Estimated by a model fitted to DFT

Fm-3m YSb(100) on Fm-3m ThSe(100) by surrogate r2SCAN+rVV10 -> work of separation 1.01 J/m²
cubic TiIr<sub>3</sub>(111) deposited on tetragonal CoPt(001) by surrogate r2SCAN+rVV10 -> work of separation 4.9 J/m²
trigonal GaPO<sub>4</sub>(0001) deposited on trigonal Ag<sub>2</sub>BaS<sub>2</sub>(0001) by surrogate r2SCAN+rVV10 -> work of separation 0.63 J/m²
Pm-3m Cu3Au(100) on Cc Ga2Se3(010) by surrogate r2SCAN+rVV10 (remark: this method failed a lab check: work of separation) -> work of separation 1.53 J/m²
antifluorite Be<sub>2</sub>C(111) deposited on corundum-type Mg<sub>4</sub>Nb<sub>2</sub>O<sub>9</sub>(0001) by surrogate r2SCAN+rVV10 -> work of separation 1.61 J/m²
cubic RuAl(100) deposited on NaCl-type KH(100) by surrogate r2SCAN+rVV10 (remark: this method failed a lab check: work of separation) -> work of separation 1.54 J/m²
AlB2-type ThNi<sub>2</sub>(10-10) deposited on cubic ZnS(110) by surrogate r2SCAN+rVV10 (remark: this method failed a lab check: work of separation) -> work of separation 1.86 J/m²
tetragonal Zr<sub>2</sub>Ni(101) deposited on trigonal CaCd<sub>2</sub>P<sub>2</sub>(10-11) by surrogate r2SCAN+rVV10 (remark: this method failed a lab check: work of separation) -> work of separation 2.18 J/m²